Estimates, from a fitted model

Columns: ML-estimated volume per atom V₀ [Å³/atom]; ML-estimated bulk modulus [GPa]
Ag<sub>2</sub>C<sub>2</sub>O<sub>6</sub>Zr: 12.1 67
C<sub>2</sub>CoN<sub>2</sub>O<sub>2</sub>: 13.0 37
HfCu<sub>1.8</sub>Rb<sub>0.2</sub>Te<sub>3</sub>: 26 36
Fe<sub>2</sub>H<sub>13</sub>InSe<sub>7</sub> (P-1): 15.1 17
CeFe₂S₃: 18.5 69
Be<sub>3</sub>Co<sub>2</sub>O<sub>18</sub>Se<sub>6</sub>: 12.9 42
AgAs<sub>3</sub>CuO<sub>9</sub>: 12.7 53
Br<sub>3</sub>CLa<sub>3</sub>Sb: 30 35
SnH<sub>6</sub>C<sub>4</sub>S<sub>6</sub>: 16.0 10
CrCsCuF<sub>6</sub>: 15.6 33
Br<sub>2</sub>Fe<sub>5</sub>O<sub>12</sub>Se<sub>4</sub>: 15.1 48
Co<sub>2</sub>H<sub>2</sub>S<sub>9</sub>Se<sub>11</sub>: 24 15
Ni<sub>2</sub>Sc<sub>5</sub>Si<sub>2</sub>: 17.8 100
KO<sub>8</sub>Ta<sub>3</sub>: 13.8 110
As<sub>2</sub>H<sub>2</sub>HoO<sub>6</sub>Ta: 13.8 59
RuH<sub>24</sub>C<sub>6</sub>I<sub>4</sub>N<sub>4</sub>O<sub>2</sub>: 12.0 11
AsCdLiO<sub>4</sub>: 12.4 75
H8AsRu2AgN2F6: 10.6 29
KYCO4: 14.0 71
NaS<sub>6</sub>SbTi<sub>2</sub>: 22 33
Cs2Hg3Sn2S8: 29 20
H₆AuC₃SBrN₂ (P2₁/c, No. 14): 13.0 12
TlGa2AgSe4: 26 40
Li<sub>0.14</sub>Ag<sub>0.86</sub>InSe<sub>2</sub>: 26 43
Cs1.58Rb0.42Cu3SnF12: 16.3 29
F<sub>11</sub>NaSiZr<sub>2</sub>: 14.9 36
Br<sub>5</sub>Ga<sub>6</sub>O<sub>4</sub>Se<sub>4</sub>W<sub>2</sub>: 25 22
Ag<sub>4</sub>CoGe<sub>4</sub>O<sub>13</sub>Zr: 13.3 110
NiTa0.75Sb0.25S: 15.4 130
CCl<sub>16</sub>Mo<sub>6</sub>: 23 23
BaCuF<sub>16</sub>I<sub>3</sub>P: 17.0 17
Pb₂Fe₃CeO₈ (Pn3̄m, no. 224): 13.2 110